Estimates for ideal, clean interfaces

silver (111) (Fm$\bar{3}$m) on top of lanthanum dihydride (111) (Fm$\bar{3}$m) | surrogate r2SCAN+rVV10 | W$_{sep}$: 1.56 J m⁻²
titanium (10$\bar{1}$0) (P6$_3$/mmc) on top of VIr$_3$ (110) (Pm$\bar{3}$m) | surrogate r2SCAN+rVV10 | W$_{sep}$: 6.47 J m⁻²
Ir$_3$Ge$_7$ (100) (Im$\bar{3}$m) on top of cobalt(II) oxide (100) (Fm$\bar{3}$m) | surrogate r2SCAN+rVV10 (remark: this method failed a lab check: work of separation) | W$_{sep}$: 0.99 J m⁻²
Fm-3m CaF2(110) on Fddd InOF(100) | surrogate r2SCAN+rVV10 | W$_{sep}$: 1.02 J m⁻²
sodium bismuthate (0001) (R$\bar{3}$) on top of zinc aluminate (111) (Fd$\bar{3}$m) | surrogate r2SCAN+rVV10 | W$_{sep}$: 2.11 J m⁻²
TaIr$_3$ (100) (Pm$\bar{3}$m) on top of strontium bromide (001) (P4/n) | surrogate r2SCAN+rVV10 (remark: this method failed a lab check: work of separation) | W$_{sep}$: 0.92 J m⁻²
zirconium (0001) (P6$_3$/mmc) on top of cesium zirconium chloride (111) (Fm$\bar{3}$m) | surrogate r2SCAN+rVV10 (remark: this method failed a lab check: work of separation) | W$_{sep}$: 0.6 J m⁻²
neodymium hexaboride (111) (Pm$\bar{3}$m) on top of YPt$_3$ (100) (Pm$\bar{3}$m) | surrogate r2SCAN+rVV10 | W$_{sep}$: 3.25 J m⁻²
strontium (111) on a niobium monoboride (010) substrate | surrogate r2SCAN+rVV10 (remark: this method has passed no lab check, and failed one on pairs that react) | W$_{sep}$: 1.66 J m⁻²
lutetium (0001) (P6$_3$/mmc) on top of lead sulfide (100) (Fm$\bar{3}$m) | surrogate r2SCAN+rVV10 (remark: this method failed a lab check: work of separation) | W$_{sep}$: 2.57 J m⁻²
P6422 TaSi2(10-10) on Fm-3m Pt(110) | surrogate r2SCAN+rVV10 | W$_{sep}$: 5.57 J m⁻²
Mo$_2$GaC (0001) (P6$_3$/mmc) on top of lithium antimonide (111) (Fm$\bar{3}$m) | surrogate r2SCAN+rVV10 (remark: this method failed a lab check: work of separation) | W$_{sep}$: 2 J m⁻²
R-3m PtCoO2(0001) on P63/mmc ZrNi3(10-10) | surrogate r2SCAN+rVV10 | W$_{sep}$: 5.8 J m⁻²
barium (110) on a beryllium aluminate (100) substrate | surrogate r2SCAN+rVV10 (remark: this method failed a lab check: a work of adhesion's change between two substrates) | W$_{sep}$: 2.03 J m⁻²
P21/m MoTe2(001) on P4/mmm BaNb7O9(001) | surrogate r2SCAN+rVV10 | W$_{sep}$: 0.81 J m⁻²
beryllium oxide (11$\bar{2}$0) (P6$_3$mc) on top of bismuth trifluoride (100) (Pnma) | surrogate r2SCAN+rVV10 | W$_{sep}$: 1.1 J m⁻²
I4/mmm TaNi2(001) on I41/amd ZrSiO4(110) | surrogate r2SCAN+rVV10 (remark: this method failed a lab check: work of separation) | W$_{sep}$: 1.3 J m⁻²
beryllium oxide (10$\bar{1}$0) (P6$_3$mc) on top of strontium tungstate (101) (I4$_1$/a) | surrogate r2SCAN+rVV10 | W$_{sep}$: 0.64 J m⁻²
Hf$_3$Te$_2$ (001) (I4/mmm) on top of praseodymium bromide (10$\bar{1}$1) (P6$_3$/m) | surrogate r2SCAN+rVV10 (remark: this method failed a lab check: work of separation) | W$_{sep}$: 0.2 J m⁻²
I4/mcm Ta2Si(112) on Im-3m Ta(110) | surrogate r2SCAN+rVV10 | W$_{sep}$: 4.69 J m⁻²
R-3m CdCl2(0001) on C2/c MgGeO3(11-1) | surrogate r2SCAN+rVV10 | W$_{sep}$: 0.33 J m⁻²
chromium antimonide (10$\bar{1}$0) (P6$_3$/mmc) on top of hafnium nitride (100) (Fm$\bar{3}$m) | surrogate r2SCAN+rVV10 | W$_{sep}$: 1.29 J m⁻²
pentaniobium trisilicide (110) (I4/mcm) on top of tantalum (110) (Im$\bar{3}$m) | surrogate r2SCAN+rVV10 | W$_{sep}$: 4.33 J m⁻²
molybdenum digermanide (100) (Pnma) on top of copper diselenide (010) (Pnnm) | surrogate r2SCAN+rVV10 | W$_{sep}$: 1.36 J m⁻²
chromium tetraboride (101) (Pnnm) on top of zirconium (0001) (P6$_3$/mmc) | surrogate r2SCAN+rVV10 | W$_{sep}$: 4.86 J m⁻²
calcium tungstate (001) (I4$_1$/a) on top of strontium manganite (100) (Pm$\bar{3}$m) | surrogate r2SCAN+rVV10 | W$_{sep}$: 1.73 J m⁻²
Pm-3m HoRh(111) on P213 ZrOS(100) | surrogate r2SCAN+rVV10 (remark: this method failed a lab check: work of separation) | W$_{sep}$: 2.68 J m⁻²
InGaAs$_2$ (100) (P$\bar{4}$m2) [zincblende (110)] on top of RbYS$_2$ (10$\bar{1}$4) (R$\bar{3}$m) | surrogate r2SCAN+rVV10 | W$_{sep}$: 0.49 J m⁻²
I4/mcm Nb5Si3(101) on Pnnm OsP2(010) | surrogate r2SCAN+rVV10 (remark: this method failed a lab check: work of separation) | W$_{sep}$: 3.68 J m⁻²
Cmcm TaB(001) on P42/mnm MgF2(110) | surrogate r2SCAN+rVV10 (remark: this method failed a lab check: work of separation) | W$_{sep}$: 0.86 J m⁻²
I4/mcm Fe2B(001) on Immm K2PtS2(001) | surrogate r2SCAN+rVV10 (remark: this method failed a lab check: work of separation) | W$_{sep}$: 0.34 J m⁻²
niobium monoxide (110) (Pm$\bar{3}$m) on top of SrZrN$_2$ (10$\bar{1}$4) (R$\bar{3}$m) | surrogate r2SCAN+rVV10 (remark: this method failed a lab check: work of separation) | W$_{sep}$: 1.48 J m⁻²